| crystal | method | remark | ideal work of separation (W_sep) [J/m2] |
|---|---|---|---|
| rhodium(111) bonded to B-terminated vanadium diboride (0001) | ML-r2SCAN+rVV10 | this method failed a lab check | 4.71 |
| rhodium(111) bonded to TaN-terminated tungsten carbide-type tantalum nitride (101̄1) | ML-r2SCAN+rVV10 | this method failed a lab check | 4.20 |
| lead(001) bonded to ceria(111) | ML-r2SCAN+rVV10 | this method failed a lab check | 0.60 |
| lead(001) bonded to diamond-type carbon(001) | ML-r2SCAN+rVV10 | this method failed a lab check | 1.60 |
| copper(111) bonded to C54-type titanium disilicide (001) | ML-r2SCAN+rVV10 | this method failed a lab check | 3.19 |
| CuZn(110) on TiO2(101) (rutile structure) | ML-r2SCAN+rVV10 | this method failed a lab check | 0.89 |
| titanium(0001) bonded to PtCoO₂(011̄2) | ML-r2SCAN+rVV10 | this method failed a lab check | 5.10 |
| CuZn(110) on Zr-ended ZrB2(0001) (aluminium diboride structure) | ML-r2SCAN+rVV10 | this method failed a lab check | 3.87 |
| potassium(110) bonded to C54-type titanium disilicide (111) | ML-r2SCAN+rVV10 | this method failed a lab check | 1.00 |
| tantalum(110) bonded to hafnium germanate (001) | ML-r2SCAN+rVV10 | this method failed a lab check | 2.92 |
| CuPd(110) bonded to tantalum hemicarbide (011̄1) | ML-r2SCAN+rVV10 | this method failed a lab check | 3.81 |
| cobalt aluminide (110) bonded to SrO-terminated strontium titanate (001) | ML-r2SCAN+rVV10 | this method failed a lab check | 0.87 |
| K(110) on Ti2N(101) (anti-rutile structure) | ML-r2SCAN+rVV10 | this method failed a lab check | 0.83 |
| indium(101) bonded to Sr-terminated strontium zirconate (101) | ML-r2SCAN+rVV10 | this method failed a lab check | 0.77 |
| Pd(111) on TaN-ended Ta2N(11−21) (ε-Fe2N structure) | ML-r2SCAN+rVV10 | this method failed a lab check | 4.59 |
| Al(111) on TiSi(210) (FeB structure) | ML-r2SCAN+rVV10 | this method failed a lab check | 2.18 |
| rhenium(0001) bonded to tungsten disilicide (110) | ML-r2SCAN+rVV10 | this method failed a lab check | 5.10 |
| indium(101) bonded to lanthanum indate (010) | ML-r2SCAN+rVV10 | this method failed a lab check | 1.86 |
| Ru(0001) on HfC(110) (rock salt structure) | ML-r2SCAN+rVV10 | this method failed a lab check | 5.09 |
| CuAu(101) bonded to diniobium carbide (011̄1) | ML-r2SCAN+rVV10 | this method failed a lab check | 3.03 |
| rhodium(111) bonded to ruthenium diboride (210) | ML-r2SCAN+rVV10 | this method failed a lab check | 4.17 |
| Cu(111) on InTaO4(010) (wolframite structure) | ML-r2SCAN+rVV10 | this method failed a lab check | 1.31 |
| scandium trialuminide (111) bonded to B-terminated ditungsten boride (001) | ML-r2SCAN+rVV10 | this method failed a lab check | 3.27 |
| Cu₃Au(111) bonded to Ti-terminated Ti₂SC(0001) | ML-r2SCAN+rVV10 | this method failed a lab check | 4.01 |